Surrogate-model predictions

Calculations on orthorhombic TiSi(001) deposited on rhombohedral Bi$_2$GeTe$_4$(0001) with estimated r2SCAN+rVV10 (remark: this method failed a lab check: work of separation) yield a work of separation of 0.83 J/m².

With estimated r2SCAN+rVV10, we obtain for cubic YB$_6$(111) deposited on full-Heusler Co$_2$MnSn(100) a work of separation of 3.32 J/m².

With estimated r2SCAN+rVV10, we obtain for I-4 Ti3Ge(101) on Pnnm Pd2B(101) a work of separation of 3.6 J/m².

Calculations on hexagonal YGa$_2$(0001) deposited on cubic LaRu$_2$(111) with estimated r2SCAN+rVV10 yield a work of separation of 2.81 J/m².

Calculations on the α-MoB-structured WB(110)/Y(0001) interface with estimated r2SCAN+rVV10 (remark: this method has passed no lab check, and failed one on pairs that react) yield a work of separation of 3.57 J/m².

With estimated r2SCAN+rVV10, we obtain for P6/mmm NbB2(10-11) on Fm-3m Rh(110) a work of separation of 4.32 J/m².

With estimated r2SCAN+rVV10, we obtain for tetragonal MoB(001) deposited on face-centered cubic Au(110) a work of separation of 2.58 J/m².

Calculations on I41/amd ScPO4(110) on Cmce KO(111) with estimated r2SCAN+rVV10 yield a work of separation of 0.44 J/m².